Surrogate-model predictions:

SnO2(100)/SrSe(100) interface / ML-r2SCAN+rVV10 (remark: this method failed a lab check) / work of separation 0.73 J/m²
Sc15BiZr16O56 in C2, No. 5 / ML-DFT-HSE06 / predicted band gap 4.67 eV
Li(110) in contact with BaF2(110) (fluorite type) / ML-r2SCAN+rVV10 (remark: this method failed a lab check) / work of separation 0.59 J/m²
LaTlZn3InAs5 in I-42d / ML-r2SCAN+rVV10 / hole mass 0.41 m_e
NbGa4BiOs2O14 in C2 / ML-HSE06, on the structure from r2SCAN+rVV10 / electronic permittivity in HSE06 5.96
amorphous Mo55Al30Zr15 oxide / ML-r2SCAN+rVV10 (remark: a learned potential made the glass) / Young's modulus 63 GPa
Sc2Ti3AlGa4CoRu2 in Amm2, No. 38 / ML-DFT-r2SCAN / predicted band gap 0.00 eV
(010)-oriented Mg2SiO4 surface in Pnma, No. 62 / ML-DFT-r2SCAN / ionization potential 6.14 eV